Machine-learning estimates, not calculations

## Co2Al9(001) (P21/c)/YMg(100) (Pm-3m)
ML-estimated r2SCAN+rVV10 results
work of separation: 2.8 J m-2

## Ti2AlN(0001) (P63/mmc)/NiSb(10-10) (P63/mmc)
ML-estimated r2SCAN+rVV10 results
work of separation: 3.2 J m-2

## MoSi2(101) (I4/mmm)/Te3SeO8(001) (P-1)
ML-estimated r2SCAN+rVV10 results
remark: this method failed a lab check: work of separation
work of separation: 0.6 J m-2

## Zr5Te6(11-20) (P-3m1)/ZnSnAs2(110) (I-42d)
ML-estimated r2SCAN+rVV10 results
remark: this method failed a lab check: work of separation
work of separation: 1.2 J m-2

## TaN(100) (Fm-3m)/MgB7(001) (Imma)
ML-estimated r2SCAN+rVV10 results
remark: this method failed a lab check: work of separation
work of separation: 2.3 J m-2

## La2BiO2(101) (I4/mmm)/Sb2Te(0001) (P-3m1)
ML-estimated r2SCAN+rVV10 results
work of separation: 0.8 J m-2

## Cu2ZnSiS4(010) (Pmn21)/Li2Se(111) (Fm-3m)
ML-estimated r2SCAN+rVV10 results
work of separation: 0.3 J m-2

## ZnTe(100) (F-43m)/Cu2ZnGeTe4(100) (I-4)
ML-estimated r2SCAN+rVV10 results
work of separation: 1.2 J m-2

## P42/mnm V8N(110) on P63/mmc Ru2B3(10-10)
ML-estimated r2SCAN+rVV10 results
work of separation: 6.1 J m-2

## Fe(110) (Im-3m)/RbYS2(11-20) (R-3m)
ML-estimated r2SCAN+rVV10 results
remark: this method failed a lab check: work of separation
work of separation: 1.3 J m-2

## LaZn5(11-21) (P6/mmm)/CsCuO(100) (Cmcm)
ML-estimated r2SCAN+rVV10 results
remark: this method failed a lab check: work of separation
work of separation: 0.9 J m-2

## Pa-3 PtAs2(110) on Fddd Sc2Te3(001)
ML-estimated r2SCAN+rVV10 results
work of separation: 1.1 J m-2